Estimates, from a fitted model

# ML-estimated stiffness coefficient C44 [GPa]; ML-estimated shear modulus [GPa]; ML-estimated thermal conductivity [W/(m K)]
WSi<sub>1.91</sub>Sn<sub>0.15</sub> (space group I4/mmm) | 200, 185, 43.2
YGe<sub>1.5865</sub>Sn<sub>0.0835</sub> | 48, 44.5, 8.6
Ca0.12Mn2.43Al1.98Zn0.047Fe0.423Si3O12 | 100, 96, 4.19
Ag<sub>0.95</sub>Au<sub>0.05</sub> | 46, 31.8, 327
I<sub>7</sub>NaSr<sub>3</sub> | 7.9, 8.7, 0.483
Fe<sub>0.46</sub>Mn<sub>0.54</sub> | 140, 76, 16.9
ordered Cs<sub>0.5</sub>Rb<sub>0.5</sub>Cl (space group Fm-3m) | 4.5, 7.6, 1.08
TiPd2 | 76, 54, 24.7
HoNi2Au2N | 54, 57, 16.5
Nb<sub>3.63</sub>Pt<sub>0.37</sub> | 52, 60, 23.4
CsZnF3 | 22, 23.0, 2.01
MoCrSc | 42, 49.1, 27.3
K4Mg3IBr9 | 8, 10.1, 0.66
In<sub>2</sub>CoO<sub>4</sub> (space group Fd-3m) | 73, 60, 8.0
Mo2N3 | 160, 156, 33.0
Mn<sub>3</sub>As<sub>5</sub> | 41, 43.4, 4.74
SrMgC<sub>2</sub>O<sub>6</sub> (space group R-3) | 34, 40.8, 3.32
Co0.91Pt1.09 | 120, 90, 54
Zr<sub>0.05</sub>Ti<sub>0.95</sub>C<sub>0.961</sub> (space group Fm-3m) | 180, 189, 38.2
Mo<sub>3</sub>Sb<sub>5.9</sub>Te<sub>1.1</sub> (space group Im-3m) | 71, 61, 3.76
YFe | 37, 32.9, 10.7
LaTiMoCl3 | 22, 23.4, 1.24
Ga<sub>3</sub>Tl<sub>3</sub>Mg<sub>2</sub>Se<sub>8</sub> | 14, 16.1, 0.60
BaCsF<sub>3</sub> | 14, 16.1, 1.55